Read every value below as a machine-learned estimate of what the stated method would give, not as a calculation or measurement. Some random noise has been added.

For the relaxed work of adhesion of the Re(0001)/wurtzite-type AlN(11-20) stack with F at an areal density of 5.0 nm^-2 between the layers (remark: not checked against measurements), ML-r2SCAN yields 1.9 J/m2.
The entry for an interstitial Mn atom directly beside one vanadium atom in place of a host Ge atom in SiGe, ordered as zinc blende (the real alloy is random) records the ML-HSE06 binding energy (neutral pair relative to its separate neutral parts, positive if bound) as 1.7 eV.
For the pairing energy (isolated neutral defects minus neutral pair, positive if bound) for the 1NN complex of a single Ge vacancy with Cu occupying one Si site in SiGe, ordered as zinc blende (the real alloy is random), the ML-HSE06 value is 0.9 eV.
At the ML-HSE06 level, the association energy (energy released on pairing, with all species neutral) for the Zr_i defect and the Nb_Y substitutional defect in adjacent positions in the Y2O3 lattice is 1.8 eV.
With exchange and correlation described by ML-HSE06, the incremental interstitial binding energy for a single H interstitial trapped by the vacancy-centred Mg4V cluster in Si (Fd-3m) (remark: all defects neutral) is 2.8 eV.
With ML-r2SCAN, the segregation energy (best interface site versus semiconductor bulk, negative values favour pile-up) for Cu2As on Si(001) with an extra Nb atom between lattice sites at the interface (remark: an idealized interface) is -1.51 eV.
Within the ML-HSE06 approximation, the binding energy (cost of moving the two defects far apart, all species neutral) for a pair of adjacent defects in SiO2 (P3221) comprising As at a site normally held by O and Bi substituting for O takes the value 1.02 eV.
For Co at an interstitial site at the interface that SiGe(001) forms with RhSi (FeSi type) (remark: an idealized interface), the bulk-to-interface segregation energy expected from ML-r2SCAN is -2.3 eV.
Using ML-r2SCAN, we find that the segregation energy (dopant energy at the best interface site minus that inside the semiconductor) for Nb3Ge on Ge(110) with an extra Ni atom between lattice sites at the interface (remark: an idealized interface) is -2.4 eV.
Within ML-HSE06, the defect-defect binding energy for the 1NN complex of one Co atom in an interstitial position with one Mn atom in place of a host Si atom in SiGe (remark: all defects neutral) comes to 2.0 eV.
The predicted energy of segregation (dopant at the optimal interface site minus dopant in the semiconductor) for a substitutional Ga atom at the buried interface of Ni3Ge-covered Si(001) (remark: an idealized interface), using ML-r2SCAN, is about -0.8 eV.
